These calculated values have been blurred a little, so none is exact

## La$_{2}$O$_{3}$ in P$\bar{3}$m1, no. 164, $\mathrm{Au_{i}}$ migration, hexagonal, +1 charge state
approximate HSE results
migration barrier (within the (0 0 1) plane): 0.33 eV

## MgO, O-site N adjacent to Mg-site Ti ($\mathrm{N_{O}}$–$\mathrm{Ti_{Mg}}$)
approximate HSE results
binding energy (positive if they attract) (Fermi level at the conduction band's bottom): -0.47 eV

## α-quartz SiO$_{2}$, Si-site Hf adjacent to a Li interstitial ($\mathrm{Hf_{Si}}$–$\mathrm{Li_{i}}$)
approximate HSE results
binding energy (positive if they attract) (between neutral defects): 0.87 eV

## 4H-SiC, Si-site Mg adjacent to a missing Si atom ($\mathrm{Mg_{Si}}$–$\mathrm{v_{Si}}$)
approximate HSE results
remark: Mg_Si–v_Si(-3) can rearrange into a lower defect; Mg_Si–v_Si can rearrange into a lower defect; v_Si can rearrange into a lower defect
binding energy (positive if they attract) (Mg_Si(-2) + v_Si(-1) → Mg_Si–v_Si(-3)): -0.75 eV

## monoclinic HfO$_{2}$ in P2$_{1}$/c, no. 14, Hf-site Ba adjacent to Hf-site Y ($\mathrm{Ba_{Hf}}$–$\mathrm{Y_{Hf}}$)
approximate HSE results
remark: Ba_Hf–Y_Hf(0) has rearranged away from the named sites; the host may rearrange around Ba_Hf–Y_Hf(0); the host may rearrange around Ba_Hf(0)
binding energy (positive if they attract) (between neutral defects): 0.57 eV

## alpha-Al$_{2}$O$_{3}$ in R$\bar{3}$c, no. 167, O-site Cl adjacent to an O interstitial ($\mathrm{Cl_{O}}$–$\mathrm{O_{i}}$)
approximate HSE results
binding energy (positive if they attract) (Cl_O(+1) + O_i(0) → Cl_O–O_i(+1)): 0.45 eV

## GaN, N-site C adjacent to Ga-site Ca ($\mathrm{C_{N}}$–$\mathrm{Ca_{Ga}}$)
approximate HSE results
binding energy (positive if they attract) (C_N(-1) + Ca_Ga(-1) → C_N–Ca_Ga(-2)): -0.87 eV

## BN in P6$_{3}$/mmc, no. 194, $\mathrm{Co_{i}}$ migration, hexagonal, +1 charge state, unpaired electrons: 2
approximate r²SCAN results
migration barrier (within the (0 0 1) plane): 0.51 eV

## bromellite (BeO), Be-site Li adjacent to a missing Be atom ($\mathrm{Li_{Be}}$–$\mathrm{v_{Be}}$)
approximate HSE results
remark: Li_Be–v_Be(+1) can rearrange into a lower defect; Li_Be–v_Be can rearrange into a lower defect
transition level above valence band (+1/0): 0.7 eV

## C in Fd-3m, Al on C's site next to O on C's site
approximate HSE results
binding energy (positive if they attract) (Fermi level at the conduction band's bottom): 2.95 eV

## zinc-blende SiGe in F-43m, Sb on Si's site next to a vacancy of Si, an ordered alloy
approximate HSE results
remark: Sb_Si–v_Si(-1) can rearrange into a lower defect; Sb_Si–v_Si(-2) can rearrange into a lower defect; Sb_Si–v_Si can rearrange into a lower defect
transition level above valence band (-1/-2): 1.24 eV

## Si in Fd-3m, Li migration by the interstitial mechanism, diamond-cubic, charge +1
approximate HSE results
migration barrier (in all three dimensions): 0.51 eV